All values below are estimates from a machine-learned model of what the named method would give, not calculations or measurements. Some random noise has been added.

Estimated segregation energy for the LaSi2 (ThSi2 type)/Ge(001) interface with the C interstitial (remark: an idealized interface) (ML-r2SCAN): -2.4 eV.
The value we adopt for the ML-r2SCAN interfacial segregation energy of the C-on-Si substitution at the boundary between Si(001) and a film of V3Ge (remark: an idealized interface) is -1.7 eV.
Entry for Mg on the Si sublattice at the buried interface of TaC-covered Si(001) (remark: an idealized interface): ML-r2SCAN segregation energy = -3.3 eV.
Applied to interstitial Mo at the boundary between Si(001) and a film of amorphous Zr0.9Al0.1O1.95 (remark: an idealized interface; a learned potential made the glass), ML-r2SCAN gives the bulk-to-interface transfer energy (dopant energy at the best interface site minus that in the semiconductor) as -0.1 eV.
For one Se atom in place of a host Si atom at the buried interface of LaSe (relaxed from COD 1539378)-covered Si(111) (remark: an idealized interface), the best-site segregation energy at the ML-r2SCAN level of theory is -3.05 eV.
Next is LaSi on Ge(001) with the B-on-Ge substitution at the interface (remark: an idealized interface), where ML-r2SCAN puts the dopant segregation energy at about -0.6 eV.
[ML-r2SCAN] The bulk-to-interface transfer energy (dopant energy at the best interface site minus that in the semiconductor) for a single N interstitial at the interface of SiGe(001) with an overlayer of W (bcc) (remark: an idealized interface) is about -1.64 eV.
ML-r2SCAN puts the segregation energy for Bi at a site normally held by Ge at the interface between Ni3Si (Cu3Au type) and Ge(001) (remark: an idealized interface) at -2.01 eV.
Estimated interface segregation energy for B on the Si sublattice placed at the Re-on-Si(111) interface (remark: an idealized interface) (ML-r2SCAN): about -0.6 eV.
For the F_i defect at the interface of NiGe on Si(001) (remark: an idealized interface), the ML-r2SCAN solute segregation energy (energy with the dopant at its preferred interface site less that with it in the semiconductor) is -1.53 eV.
With ML-r2SCAN, the interfacial segregation energy for the amorphous Mg0.8Al0.2O1.1/Si(001) heterointerface hosting the Mo_i defect (remark: an idealized interface; a learned potential made the glass) is 0.1 eV.
The ML-r2SCAN number for the segregation energy (final minus initial energy as the dopant leaves the semiconductor interior for the best interface site) of the P-on-Si substitution at the interface that Si(001) forms with amorphous HfTiO4 (remark: an idealized interface; a learned potential made the glass) is -0.6 eV.
